Machine-learning estimates, not calculations

[estimated r2SCAN+rVV10] tetragonal Hf3Si2(100) on a tetragonal W5Si3(110) substrate: work of separation = 4.4 J/m²
[estimated r2SCAN+rVV10] Ni(111) on NiGe(011) (MnP structure) (remark: this method has passed no lab check, and failed one on pairs that react): work of separation = 3.11 J/m²
[estimated r2SCAN+rVV10] TiSi2(001) (Cmcm) on a hexagonal NbB2(0001) substrate: work of separation = 4.59 J/m²
[estimated r2SCAN+rVV10] L21 Co2FeAl(111) on a hexagonal VB2(10-11) substrate: work of separation = 3.84 J/m²
[estimated r2SCAN+rVV10] cubic SiC2N4(100) on a cubic PbSe(100) substrate: work of separation = 0.48 J/m²
[estimated r2SCAN+rVV10] monoclinic TaAs2(20-1) on a tetragonal BaO2(001) substrate (remark: this method failed a lab check: work of separation): work of separation = 0.61 J/m²
[estimated r2SCAN+rVV10] hexagonal TlInS2(10-12) on a cubic BaO(100) substrate: work of separation = 0.51 J/m²
[estimated r2SCAN+rVV10] fcc Ag(100) on a cubic YSe(100) substrate: work of separation = 1.27 J/m²
[estimated r2SCAN+rVV10] bcc Nb(110) on a monoclinic SrNb2O6(101) substrate (remark: this method failed a lab check: work of separation): work of separation = 2.21 J/m²
[estimated r2SCAN+rVV10] cubic DyH2(111) on a C15 ScNi2(111) substrate: work of separation = 2.43 J/m²
[estimated r2SCAN+rVV10] P21/c MoO2(10-1) on Cmcm CaAg(111): work of separation = 1.97 J/m²
[estimated r2SCAN+rVV10] rock-salt HgPo(100) on a pyrochlore Bi2Ru2O7(100) substrate: work of separation = 1.07 J/m²
[estimated r2SCAN+rVV10] Pm-3m PrMg(110) on R-3m RbSmO2(10-14) (remark: this method failed a lab check: work of separation): work of separation = 0.9 J/m²
[estimated r2SCAN+rVV10] antiperovskite Ti3InN(111) on a hexagonal TaB2(0001) substrate: work of separation = 5.76 J/m²
[estimated r2SCAN+rVV10] rhombohedral RbTmO2(10-14) on a cubic C(110) substrate: work of separation = 1.14 J/m²
[estimated r2SCAN+rVV10] D0a TaNi3(010) on a cubic Si(100) substrate (remark: this method failed a lab check: work of separation): work of separation = 4.34 J/m²
[estimated r2SCAN+rVV10] cubic SrO(100) on a tetragonal Bi2O2Se(101) substrate: work of separation = 0.55 J/m²
[estimated r2SCAN+rVV10] scheelite-type SrZnF4(001) on a rock-salt LiF(100) substrate: work of separation = 0.59 J/m²
[estimated r2SCAN+rVV10] monoclinic Ta2Te3(20-1) on a rutile RuO2(100) substrate: work of separation = 0.32 J/m²
[estimated r2SCAN+rVV10] hexagonal FeSn(10-10) on a tetragonal Mo5Si3(110) substrate: work of separation = 2.84 J/m²
[estimated r2SCAN+rVV10] hexagonal Mg(10-10) on a rhombohedral MgTiO3(01-12) substrate (remark: this method failed a lab check: work of separation): work of separation = 1.1 J/m²
[estimated r2SCAN+rVV10] cubic LuRh2(110) on a cubic CdSe(110) substrate (remark: this method failed a lab check: work of separation): work of separation = 1.89 J/m²
[estimated r2SCAN+rVV10] 1:2 ordered perovskite Ba3MgNb2O9(0001) on a tetragonal YPO4(110) substrate: work of separation = 1.24 J/m²
[estimated r2SCAN+rVV10] Be(0001) deposited on Pd2Si(0001) (remark: this method has passed no lab check, and failed one on pairs that react): work of separation = 2.91 J/m²
[estimated r2SCAN+rVV10] rhombohedral Ni3C(01-12) on a cubic NiAl(110) substrate: work of separation = 3.97 J/m²
[estimated r2SCAN+rVV10] I4122 CdAs2(110) on P42/mnm SnO2(100): work of separation = 0.81 J/m²
[estimated r2SCAN+rVV10] palmierite-type Ba3P2O8(0001) on a cubic Rb2S(111) substrate: work of separation = 0.8 J/m²
[estimated r2SCAN+rVV10] cubic FeNi3(100) on a ferroelectric orthorhombic ZrO2(100) substrate (remark: this method failed a lab check: work of separation): work of separation = 2.3 J/m²
[estimated r2SCAN+rVV10] rhombohedral Ni3S2(01-12) on a cubic CsPbBr3(100) substrate (remark: this method failed a lab check: work of separation): work of separation = 0.79 J/m²
[estimated r2SCAN+rVV10] cubic TiN(100) on a cubic MgS(100) substrate (remark: this method failed a lab check: work of separation): work of separation = 0.59 J/m²
[estimated r2SCAN+rVV10] AlB2-type YbSi2(11-21) on a cubic CdS(110) substrate (remark: this method failed a lab check: work of separation): work of separation = 0.92 J/m²
[estimated r2SCAN+rVV10] CaCu5-type ThIr5(10-10) on a tetragonal MoO2(100) substrate: work of separation = 2.48 J/m²